Properties predicted by machine learning for possibly hypothetical materials (not simulated directly):

ML-DFT-r2SCAN predicts that BeHgSn₂P₄ (space group I-4, tetragonal) has a B0 of 72 GPa.
ML-DFT-HSE06 gives Ni₅In₆O₁₄ (space group Cmmm, orthorhombic) an estimated Eg of 2.38 eV.
ML-r2SCAN+U predicts that a (110)-oriented surface of MgF₂ (magnesium difluoride) (space group P4₂/mnm, tetragonal) has an ionisation energy of 9.36 eV.
ML-r2SCAN+rVV10 gives the Ga₂AlB₃(0001) surface (space group P-3, trigonal) a work function of 4.37 eV.
ML-r2SCAN+rVV10 predicts that the Mo(110)–1L-ZrS₂ interface has an ideal work of separation (unrelaxed) of 2.50 J m-2.
ML-r2SCAN+rVV10 with HSE06 band edges predicts that Pb(111) on a Zr-terminated CaZrO₃(010) (orthorhombic perovskite structure) substrate has an electron Schottky barrier of 2.15 eV.
ML-r2SCAN+U gives Ti₂NiO₄ (space group Imma, orthorhombic) a shear modulus of 66 GPa.
ML-DFT-r2SCAN gives TlNpO4 (space group C2/c) an electronic contribution to the dielectric constant from r2SCAN of 5.15.
ML-DFT-r2SCAN predicts that the ScAg(100) surface (space group Pm-3m, cubic) has a surface energy σ of 1.45 J m-2.
ML-DFT-r2SCAN predicts that a neutral Mo vacancy in Ba6Nb4Mo8Ru3 (space group P42/mnm) (Mo-rich) has an energy of formation of 2.04 eV.
ML-r2SCAN+rVV10 gives the Gd₃Ir₄Si₄(112) surface (space group Immm, orthorhombic) a surface energy σ of 1.89 J m-2.
ML-DFT-r2SCAN predicts that Ba₅Ce₂ZrSi₂O₁₅ (space group R3, rhombohedral) (remark: without LO-TO splitting) has a highest phonon wavenumber at q = 0 (without LO–TO splitting) of 918 cm-1.
ML-DFT-r2SCAN gives CdTa₂O₆ (cadmium metatantalate) (space group P-31m, trigonal) a total (electronic + ionic) dielectric constant of 22.8.
ML-r2SCAN+rVV10 gives the (112) surface of Lu2Ta2Cr3Re2 (space group I4/mmm) a work function of 3.78 eV.
ML-DFT-r2SCAN gives Hf6InN (space group R-3) an estimated Eg of 0.00 eV.
ML-r2SCAN+rVV10 gives glassy Al₀.₄₇Si₀.₄₃Ba₀.₁O₁.₆₆₅ (remark: a learned potential made the glass) a mass per unit volume of 2.94 g/cc.